At the ML-r2SCAN+rVV10 level, Rb2Se (space group R-3m) shows a phonon contribution to the Helmholtz free energy (T = 100 K) of 2 meV/atom.

At the ML-r2SCAN+rVV10 level, Ga<sub>6</sub>Ge<sub>2</sub>Te<sub>3</sub>S<sub>18</sub> (space group R32, No. 155) shows a phonon contribution to the Helmholtz free energy (T = 100 K) of 36 meV/atom.

At the ML-r2SCAN+rVV10 level, C<sub>3</sub>H<sub>5</sub>RbN<sub>2</sub>O<sub>5</sub> (space group Pnnm, No. 58) shows a phonon contribution to the Helmholtz free energy (T = 100 K) of 176 meV/atom.

At the ML-r2SCAN level, intermetallic IrPd (space group Pm-3m, No. 221) shows a phonon contribution to the Helmholtz free energy (T = 100 K) of 19 meV/atom.

According to ML-r2SCAN+rVV10, LiBaGdS<sub>3</sub> (lithium barium gadolinium sulfide) (space group Cmcm, No. 63) has a phonon contribution to the Helmholtz free energy (T = 100 K) of 32 meV/atom.

At the ML-r2SCAN level, W<sub>4</sub>SeS<sub>7</sub> (space group P6<sub>3</sub>mc, No. 186) shows a phonon contribution to the Helmholtz free energy (T = 100 K) of 48 meV/atom.

According to ML-r2SCAN, Nb<sub>3</sub>V<sub>2</sub>Ge<sub>5</sub> (niobium vanadium germanide) (space group I4<sub>1</sub>md, No. 109) has a phonon contribution to the Helmholtz free energy (T = 100 K) of 34 meV/atom.

At the ML-r2SCAN level, SrAlSbO (space group P6<sub>3</sub>mc, No. 186) shows a phonon contribution to the Helmholtz free energy (T = 100 K) of 39 meV/atom.

At the ML-r2SCAN+U level, CeCr(BO<sub>3</sub>)<sub>2</sub> (space group R-3, No. 148) shows a phonon contribution to the Helmholtz free energy (T = 100 K) of 97 meV/atom.

According to ML-r2SCAN, CaAu2 (space group Imma) has a phonon contribution to the Helmholtz free energy (T = 100 K) of 8 meV/atom.

At the ML-r2SCAN+U level, Ca<sub>2</sub>CoSnO<sub>6</sub> (calcium cobalt tin oxide) (space group P2<sub>1</sub>/c, No. 14) shows a phonon contribution to the Helmholtz free energy (T = 100 K) of 64 meV/atom.

According to ML-r2SCAN+rVV10, Cs<sub>2</sub>PtBr<sub>2</sub>Cl<sub>2</sub> (space group Pmm2, No. 25) has a phonon contribution to the Helmholtz free energy (T = 100 K) of 10 meV/atom.

At the ML-r2SCAN level, Sn(PO<sub>4</sub>)F (space group Pnma, No. 62) shows a phonon contribution to the Helmholtz free energy (T = 100 K) of 85 meV/atom.

At the ML-r2SCAN+U level, ZrScO<sub>4</sub> (zirconium scandium oxide) (space group C2/m, No. 12) shows a phonon contribution to the Helmholtz free energy (T = 100 K) of 67 meV/atom.

At the ML-r2SCAN level, CuIn2BiI2 (space group I-4m2) shows a phonon contribution to the Helmholtz free energy (T = 100 K) of 3 meV/atom.

At the ML-r2SCAN level, rubidium tetrafluoroaurate(III) (RbAuF<sub>4</sub>) (space group I4/mcm, No. 140) shows a phonon contribution to the Helmholtz free energy (T = 100 K) of 36 meV/atom.

According to ML-r2SCAN, Hf<sub>6</sub>Ru<sub>16</sub>Si<sub>7</sub> (hafnium ruthenium silicide) (space group Fm-3m, No. 225) has a phonon contribution to the Helmholtz free energy (T = 100 K) of 34 meV/atom.

According to ML-r2SCAN, FeAg<sub>2</sub>P (iron silver phosphide) (space group I4<sub>1</sub>/amd, No. 141) has a phonon contribution to the Helmholtz free energy (T = 100 K) of 24 meV/atom.

At the ML-r2SCAN level, Al2SbAs (space group I-42d) shows a phonon contribution to the Helmholtz free energy (T = 100 K) of 37 meV/atom.

According to ML-r2SCAN+rVV10, MgZnSeS (space group P3m1, No. 156) has a phonon contribution to the Helmholtz free energy (T = 100 K) of 33 meV/atom.

According to ML-r2SCAN+U, CsRbFeF<sub>5</sub> (cesium rubidium iron fluoride) (space group C2/c, No. 15) has a phonon contribution to the Helmholtz free energy (T = 100 K) of 33 meV/atom.

According to ML-r2SCAN, Rb2SeO3 (space group P-3m1) has a phonon contribution to the Helmholtz free energy (T = 100 K) of 40 meV/atom.

According to ML-r2SCAN, FrMnO<sub>4</sub> (francium manganese oxide) (space group Pnma, No. 62) has a phonon contribution to the Helmholtz free energy (T = 100 K) of 59 meV/atom.

At the ML-r2SCAN+rVV10 level, yttrium oxide chloride (YOCl) (space group P4/nmm, No. 129) shows a phonon contribution to the Helmholtz free energy (T = 100 K) of 46 meV/atom.

According to ML-r2SCAN+U, Ba<sub>3</sub>Mn<sub>2</sub>MoO<sub>9</sub> (barium manganese molybdenum oxide) (space group C2/m, No. 12) has a phonon contribution to the Helmholtz free energy (T = 100 K) of 53 meV/atom.

At the ML-r2SCAN+rVV10 level, Ni2TeSeO6 (space group P21/c) shows a phonon contribution to the Helmholtz free energy (T = 100 K) of 64 meV/atom.

At the ML-r2SCAN+rVV10 level, Ba<sub>2</sub>Zn<sub>2</sub>Sb<sub>3</sub> (barium zinc antimonide) (space group C2/m, No. 12) shows a phonon contribution to the Helmholtz free energy (T = 100 K) of 10 meV/atom.

According to ML-r2SCAN, Ba<sub>2</sub>LaAlO<sub>5</sub> (barium lanthanum aluminum oxide) (space group P2<sub>1</sub>/c, No. 14) has a phonon contribution to the Helmholtz free energy (T = 100 K) of 50 meV/atom.

According to ML-r2SCAN+U+rVV10, InCrCl<sub>6</sub> (indium chromium chloride) (space group C2, No. 5) has a phonon contribution to the Helmholtz free energy (T = 100 K) of 32 meV/atom.

At the ML-r2SCAN level, NdFe4P12 (space group Im-3) shows a phonon contribution to the Helmholtz free energy (T = 100 K) of 56 meV/atom.

According to ML-r2SCAN+rVV10, Ta<sub>16</sub>InSi<sub>3</sub>Tc<sub>2</sub>Au<sub>2</sub> (space group Cmm2, No. 35) has a phonon contribution to the Helmholtz free energy (T = 100 K) of 26 meV/atom.

At the ML-r2SCAN level, CuHfF<sub>6</sub> (copper hafnium fluoride) (space group P-1, No. 2) shows a phonon contribution to the Helmholtz free energy (T = 100 K) of 46 meV/atom.